The following values are all machine-learning estimates of the named functional's results, rather than calculations or measurements. Some random noise has been added.

For the CoSi/Si(110) heterointerface hosting the Cr interstitial (remark: an idealized interface), we find the ML-estimated r2SCAN segregation energy (final minus initial energy as the dopant leaves the semiconductor interior for the best interface site) to be -2.77 eV.
According to ML-estimated HSE06, the pairing energy (positive = bound) for neutral pair from neutral constituents for the (Ta(Ge) + Sn(Si)) complex in zinc-blende Si0.5Ge0.5 (ordered mixed crystal) equals 1.20 eV.
The work of separation (relaxed separated slabs minus the joined interface, per unit area, with the impurity on its preferred side) for Ag(111) in contact with Ta-terminated TaN(10-11) (tungsten carbide type) across an interface containing 8.9 H atoms per square nanometre (remark: this method has passed no lab check, and failed one on pairs that react), according to ML-estimated r2SCAN+rVV10, is about 1.3 J/m².
The ML-estimated HSE06 prediction for the complex binding energy (neutral defects, > 0 is attractive) of the Na–vacancy complex (Na_i–V_P) in zinc blende GaP is 1.8 eV.
If ML-estimated HSE06 is used for Au on Ge's site next to Na on Ge's site in diamond-cubic Ge (Fd-3m), the resulting binding energy of the complex (neutral pair from neutral constituents, > 0 is attractive) is 1.4 eV.
According to ML-estimated r2SCAN, the interfacial dopant segregation energy for the N-on-Si substitution sitting between the a-Al2Mg2O5 film and the Si(001) surface (remark: an idealized interface; a learned potential made the glass) equals -1.75 eV.
Checked the ML-estimated HSE06 pairing energy for neutral defects (positive means attraction) for the complex formed by Cl at a substitutional site and Sr at a substitutional site in Ge and got 3.6 eV.
Evaluating the best-site segregation energy for an interface between Nb3Ga2 (relaxed from COD 1523839) and Si(110) containing the Hf_i defect (remark: an idealized interface) with ML-estimated r2SCAN gives about -3.6 eV.
Estimated binding energy of the complex (neutral pair from neutral constituents, positive = bound) for As on Se's site next to interstitial B in zinc-blende ZnSe (F-43m) (ML-estimated HSE06): 2.46 eV.
With the ML-estimated r2SCAN functional, the work of separation (relaxed separated slabs minus the joined interface, per unit area, with the impurity on its preferred side) for Ru(0001) in contact with andalusite-structured Al2SiO5(001) across an interface containing N at a coverage of 1/3 ML (remark: not checked against measurements) works out to 0.67 J/m².
The interstitial detachment energy (cost of moving the added interstitial far from the cluster, all species neutral) that ML-estimated HSE06 assigns to diamond cubic Si (Fd-3m) containing a single O interstitial attached to a vacancy decorated with two Mg on adjacent substitutional sites is 2.2 eV.
Within ML-estimated r2SCAN+rVV10, the work of separation for the Au(111)/MnP-structured NiGe(011) interface with 0.33 ML of B (remark: this method has passed no lab check, and failed one on pairs that react) comes to 2.0 J/m².
